According to ML-r²SCAN, V$_{N}$ (q = 0) in Zn$_{3}$BN$_{3}$ in P6$_{3}$/mmc (N-rich limit) has a defect formation enthalpy ΔH$_{f}$ of 1.85 eV.
At the ML model of the study of a defect (r2SCAN, against HSE06's band edges) level, Pr on In's site in In3AlP4 in P-43m (remark: further charges may be stable) shows a defect formation enthalpy at mid-gap E$_{F}$ under the growth conditions most favourable to the defect of 2.04 eV.
According to ML-r2SCAN with HSE06 band edges, C$_{S}$ in Ag$_{4}$SiS$_{4}$ in P4$_{2}$/n (remark: further charges may be stable) has an ε(-/0) − E$_{v}$ of 0.91 eV.
According to ML-r2SCAN+rVV10, a (100) slab of ScLiSi$_{2}$O$_{6}$ in P2$_{1}$/c has a γ$_{surf}$ of 1.18 J m-2.
According to ML-HSE06, C$_{15}$H$_{13}$FN$_{2}$S in P$\bar{1}$ has an estimated bandgap energy of 3.59 eV.
At the ML-HSE06+SOC level, the AlAs/InAs$_{1-x}$P$_{x}$ (x = 0.3125) heterojunction grown on InP(001) (remark: this method failed a lab check) shows an E$_{c}$(InAs$_{0.6875}$P$_{0.3125}$) - E$_{c}$(AlAs) of -0.65 eV.
According to ML-r2SCAN+rVV10, the (112) surface of InSi2Sb in P41212 has a γ$_{surf}$ of 0.73 J m-2.
At the ML-r²SCAN level, YLa$_{3}$O$_{6}$ in Ia$\bar{3}$ shows a static ε$_{r}$ of 16.4.
At the ML-r²SCAN level, the Cu–Si antisite pair in Cu$_{2}$CaSi$_{2}$ in I4/mmm (charge: 0) shows a close anti-site pair energy of 1.11 eV.
At the ML-r2SCAN+rVV10 level, Bi2Sb2As3Se in Cm shows a plasma frequency ω$_{p}$ of 4.40 eV.
According to ML-r2SCAN+rVV10, melt-quenched amorphous SiO$_{2}$-In$_{2}$O$_{3}$ (33.3 mol% In$_{2}$O$_{3}$, balance SiO$_{2}$) (remark: a learned potential made the glass) has a Young's modulus of 83 GPa.
At the ML-r2SCAN+rVV10 level, MgCaSrAsP in Cmc2$_{1}$ shows an E$_{form}$ of -1.29 eV per atom.
At the ML-r2SCAN+rVV10 level, HgSrK$_{2}$As$_{2}$ in Pmc2$_{1}$ shows a B$_{0}$ of 31.1 GPa.
At the ML model of the study of adsorption in HSE06+D4 (starting from r2SCAN's structures) level, a (001) slab of Hf$_{4}$Ag$_{2}$PPd in P2/m shows an E$_{ads}$ of CO (HSE06+D4) of -1.57 eV.
According to ML-r²SCAN, NbRuBiO$_{6}$ in P$\bar{1}$ has a B$_{0}$ of 134 GPa.
At the ML-r²SCAN level, Pt$_{3}$Sc$_{2}$Si$_{2}$ in Pbam shows an E$_{form}$ of -1.24 eV per atom.
According to ML-r2SCAN+U, Ra2YMoO6 in Immm has a B$_{0}$ of 142 GPa.
According to an ML model of a learned potential, melt-quenched amorphous MgO-TiO$_{2}$-GeO$_{2}$ (28 mol% TiO$_{2}$ and 15 mol% GeO$_{2}$, balance MgO) has a density of 3.65 g/cm3.
According to ML-r2SCAN with HSE06 band edges, Mn$_{S}$ in CdAg$_{4}$Si$_{2}$S$_{7}$ in Cc (defect formation energy minimized over growth conditions) (remark: further charges may be stable) has a midgap formation energy of 2.30 eV.
At the ML-r²SCAN level, a (100) slab of BiCsO$_{2}$ in P4$_{1}$2$_{1}$2 shows an ionization potential of 4.25 eV.
At the ML model of a learned potential level, amorphous Sb16Si8S76 shows a density of 2.76 g/cm3.
According to ML-r2SCAN+rVV10 with HSE06 band edges, hexagonal CuS(0001) on cuprite Cu$_{2}$O(111) (remark: this method failed a lab check) has a Φ$_{Bn}$ of 0.84 eV.
At the ML-r²SCAN level, In$_{2}$Cu$_{3}$Pt$_{3}$ in Pmmm shows a plasma frequency ω$_{p}$ of 5.20 eV.
According to ML-r2SCAN+rVV10, tetragonal CuGaS$_{2}$(101) deposited on cubic Cu$_{3}$NbSe$_{4}$(110) (remark: this method failed a lab check) has an ideal work of separation of 0.77 J m-2.